Approximate values from a learned model for known or invented materials (not first-principles results):

ML-DFT (r2SCAN) run on orthorhombic WCrB [Pnma, #62] finished: largest principal value of ωp = 4.9 eV
ML-DFT (r2SCAN) run on tetragonal ScHfGa2 [I4/mmm, #139] finished: largest principal value of ωp = 4.3 eV
ML-DFT (r2SCAN) run on TiCo2Sn2 [Pmmn] finished: largest principal value of ωp = 3.8 eV
ML-DFT (r2SCAN) run on orthorhombic Ge6O [Immm, #71] finished: largest principal value of ωp = 1.5 eV
ML-DFT (r2SCAN) run on Rh2Au3Bi2 [P-1] finished: largest principal value of ωp = 4.3 eV
ML-DFT (r2SCAN) run on hexagonal Co4GeN2S [P-6m2, #187] finished: largest principal value of ωp = 2.1 eV
ML-DFT (r2SCAN) run on rhombohedral Pd2TiAl4 [R-3m, #166] finished: largest principal value of ωp = 4.5 eV
ML-r2SCAN+rVV10 run on orthorhombic AgGe2TeSe2 [Cmc2_1, #36] finished: largest principal value of ωp = 2.7 eV
ML-DFT (r2SCAN) run on rhombohedral Fe4Ru3Ga [R-3m, #166] finished: largest principal value of ωp = 3.4 eV
ML-r2SCAN+rVV10 run on orthorhombic Ni2PdZr6 [Cmmm, #65] finished: largest principal value of ωp = 3.7 eV
ML-DFT (r2SCAN) run on Co3Cu4SbAs3Pt9 [P-31m] finished: largest principal value of ωp = 4.0 eV
ML-DFT (r2SCAN) run on monoclinic SrGa3In9 [C2/m, #12] finished: largest principal value of ωp = 6.3 eV